Estimates, from a fitted model

For each compound: ML-estimated lattice constant a [angstroms]; ML-estimated θ_D [kelvin]; ML-estimated bulk modulus [GPa]; ML-estimated fusion temperature [kelvin]; ML-estimated shear modulus G [GPa]
Ba3Cr0.85Ta0.15N3H0.22 (space group P6_3/m), 9.78 230 44.3 1400 22.9
Y4Sr3 (space group I-43d), 9.89 180 23.1 1100 11.4
EuC2Cd10 (space group P4_2/nnm), 9.34 180 62 850 23.5
iron vanadium zinc selenide (Fe0.33V0.4Zn0.6Se2) (space group P-3m1), 6.010 210 34.2 1100 17.1
NBrO2 (space group P4_2/ncm), 7.35 160 9.3 260 4.98
SeSnP (space group P4/nmm), 5.006 230 33.7 900 22.1
Cs5Mo21Se22.4S0.6 (space group P6_3/m), 10.69 180 29.8 1300 17.3
Fe2O7P2Sr (space group R32), 7.44 430 78 1400 37.6
aluminum molybdenum oxide (Al2MoO6) (space group P4_2/mnm), 4.442 820 224 1800 137
barium cobalt germanide (BaCo12Ge6) (space group R-3m), 6.93 370 143 1400 65
AlBe5 intermetallic (space group F-43m), 4.015 1100 108 1600 115
LaCo0.02Ni4.98 intermetallic (space group P6/mmm), 5.049 360 133 1600 59
La5Si3W (space group P6_3/mcm), 10.03 220 61 1600 29.5
TmHg3 (space group P63/mmc), 6.068 140 71 1100 19.8
holmium osmium oxide (Ho2OsO5) (space group P4/n), 8.76 380 167 2100 70
NiAs0.9C5.1 (space group P6/mmm), 5.685 370 60 1100 35.2